Estimated by a model fitted to DFT

With ML-predicted HSE06, we obtain for the N_Si-Pd_Si pair in diamond cubic Si a binding energy when E_F lies at mid-gap of 1.55 eV.
Calculations on a single O atom replacing Zn paired with Ti occupying one Zn site at nearest-neighbour distance in wurtzite ZnO with ML-estimated HSE06 yield a pair binding energy (O_Zn(-1) + Ti_Zn(+1) → O_Zn–Ti_Zn(0)) of 2.36 eV.
With ML-predicted HSE06, we obtain for Be at a Ga site beside Al in place of one Ga atom in zinc-blende GaSb in F-43m a binding energy (positive if they attract) (Al_Ga(0) + Be_Ga(-1) → Al_Ga–Be_Ga(-1)) of -0.02 eV.
Calculations on Fe on the Hf sublattice with interstitial O as its nearest neighbour in HfO2 in Pca21 with ML-estimated HSE06 yield a charge-conserving binding energy for Fe_Hf(0) + O_i(+2) → Fe_Hf–O_i(+2) of 0.62 eV.